{"compound": "ordered In0.25Al0.75P", "space_group": "P-43m, No. 215", "system": "substitutional Eu on the In site (Eu_In)", "method": "an ML model of the study of a defect (r²SCAN, against HSE06's band edges)", "remark": "further charges may be stable", "energy of formation of the defect with the Fermi energy at the gap centre, in the growth limit that favours it [eV]": 2.46}
{"compound": "Sn", "space_group": "I41/amd, No. 141", "system": "dilute-limit Ge incorporation", "method": "ML-r²SCAN", "enthalpy of solution from the pure element [eV]": 0.47}
{"compound": "Ag2TeCl6", "space_group": "P-31m", "method": "ML-r²SCAN and r²SCAN+rVV10", "ε_s": 11.7}
{"compound": "glassy Si28.8La9.1O44.1N18", "method": "ML-r²SCAN", "remark": "a learned potential made the glass", "energy of formation [eV atom⁻¹]": -2.52}
{"compound": "bcc niobium(110) on top of cubic magnesium germanide (111)", "method": "ML-r²SCAN+rVV10 with HSE06 band edges", "remark": "this method failed a lab check", "n-type Schottky barrier [eV]": -0.07}
{"compound": "Ca1 Mg4 O15 Si5", "space_group": "P-1, No. 2", "method": "ML-r²SCAN+U and HSE06", "ε_s": 7.6}
{"compound": "Mg7 O32 Pb1 Zn24", "space_group": "P1, No. 1", "method": "ML-r²SCAN", "predicted E_g [eV]": 1.07}
{"compound": "Al1 Nb1 O4", "space_group": "F-43m, No. 216", "system": "(110) facet", "method": "ML-RPBE", "E_ad of O using RPBE [eV]": 2.39}
{"compound": "glassy Y-Ta-Al-O (cation ratio Y:Ta:Al = 50:44:6)", "method": "ML-r²SCAN+rVV10", "remark": "a learned potential made the glass", "elastic modulus [GPa]": 109}
{"compound": "Ir(111) on MgF2(110) (rutile structure)", "method": "ML-r²SCAN+rVV10", "remark": "this method failed a lab check", "W_sep [J m⁻²]": 0.57}
{"compound": "glassy Zr-Ga-Sr-O (cation ratio Zr:Ga:Sr = 75:15:10)", "method": "ML-r²SCAN", "remark": "a learned potential made the glass", "static relative permittivity": 20.5}
{"compound": "Y3Tl2AgF12", "space_group": "Pnma", "method": "ML-HSE", "electronic contribution to the dielectric constant": 2.67}
{"compound": "Ca1 Hg1 Si1", "space_group": "F-43m, No. 216", "system": "(100) facet", "method": "ML-r²SCAN", "work function [eV]": 3.26}
{"compound": "Cd1 In2 Na3 P8 Si1", "space_group": "I-42m, No. 121", "system": "(001) facet", "method": "an ML model of the study of adsorption in HSE06 (starting from r²SCAN's structures)", "HSE06 adsorption energy of S [eV]": -0.42}
{"compound": "fluorite-type praseodymium dihydride (111)/orthorhombic hafnium monosilicide (210) stack", "method": "ML-r²SCAN+rVV10", "remark": "this method failed a lab check", "W_sep [J m⁻²]": 1.80}
{"compound": "monoclinic InGa3N4(010) [wurtzite (11-20)]/tetragonal Ti3Ge(101) stack", "method": "ML-r²SCAN+rVV10", "remark": "this method failed a lab check", "W_sep [J m⁻²]": 3.52}
{"compound": "Mo2 Sn1", "space_group": "P6222, No. 180", "method": "ML-r²SCAN", "modulus of rigidity (G) [GPa]": 88}
{"compound": "BaGe(PO4)2", "space_group": "C2/m", "system": "As on Ge's site, in the growth that favours it most", "method": "ML-r²SCAN with HSE06 band edges", "remark": "further charges may be stable", "defect formation energy at mid-gap [eV]": 0.75}
{"compound": "glassy In14.7Si10.7Hf7.7Zr3.7O57.6N5.7", "method": "ML-r²SCAN with HSE06's shift", "remark": "a learned potential made the glass; this method failed a lab check", "predicted Tauc gap energy E_T [eV]": 3.76}
{"compound": "IrSc on amorphous HfSiO4", "method": "ML-r²SCAN", "remark": "a learned potential made the glass; this method failed a lab check", "effective metal work function [eV]": 3.88}
{"compound": "lanthanum scandate/Ca0.5Sr0.5ZrO3, coherently strained to (001)-oriented Ba0.5Sr0.5TiO3", "method": "an ML model of a dielectric-dependent hybrid + spin-orbit coupling", "remark": "this method failed a lab check", "valence band lineup (LaScO3 measured from Sr0.5Ca0.5ZrO3) [eV]": 0.58}
{"compound": "MnV4CrCuW2O20", "space_group": "P-1", "method": "ML-r²SCAN+U", "modulus of rigidity (G) [GPa]": 35.9}
{"compound": "B2 TiRe(100)/layered lithium niobite (0001) stack", "method": "ML-r²SCAN+rVV10", "remark": "this method failed a lab check", "W_sep [J m⁻²]": 1.66}
{"compound": "V3Ir on aluminum nitride (0001)", "method": "ML-r²SCAN with HSE06 band edges", "remark": "this method failed a lab check", "n-type Schottky barrier [eV]": 2.63}
{"compound": "NiPd15Se16", "space_group": "Fmmm", "method": "ML-r²SCAN", "bulk modulus [GPa]": 96}
{"compound": "manganese aluminum germanide on InGaAs2(110)", "method": "ML-r²SCAN with HSE06 band edges", "remark": "this method failed a lab check", "n-type Schottky barrier [eV]": -0.18}
{"compound": "LiSc3Se4", "space_group": "Amm2", "method": "ML-optB86b-vdW", "ΔE_f [eV atom⁻¹]": -1.71}
{"compound": "Ni1 O6 Sr2 Zr1", "space_group": "C2/c, No. 15", "method": "ML-r²SCAN+U", "predicted E_g [eV]": 1.27}
{"compound": "N1 O5 Rh1 Sr1", "space_group": "C2/c, No. 15", "system": "(100) facet", "method": "ML-r²SCAN", "E_vac − E_VBM [eV]": 4.96}
{"compound": "Sc4NiRh2Zn", "space_group": "R-3m", "method": "ML-r²SCAN", "modulus of rigidity (G) [GPa]": 45.3}
{"compound": "Co1 Cs1 F6", "space_group": "P-1, No. 2", "method": "ML-r²SCAN+U+rVV10", "CBM effective mass [m_e]": 24.1}
{"compound": "LiLa3Y4Si4", "space_group": "I4/mmm", "method": "ML-GGA-PBEsol", "ΔE_f [eV atom⁻¹]": -0.56}